ML-estimated average volume per atom (Al1 F6 Rb1): 14.57 Å^3